V3Ag3Hg3Se4O8 in No. 4 / ML-r²SCAN (remark: without LO-TO splitting) / highest Γ-point phonon frequency: 855 1/cm
Zr4O5N2 in No. 12 / ML-r²SCANh (remark: without LO-TO splitting) / highest Γ-point phonon frequency: 815 1/cm
ordered Ba0.5Ca0.5O2 in No. 123 / ML-r²SCAN (remark: without LO-TO splitting) / highest Γ-point phonon frequency: 948 1/cm
thulium vanadate in No. 141 / ML-r²SCAN (remark: without LO-TO splitting) / highest Γ-point phonon frequency: 921 1/cm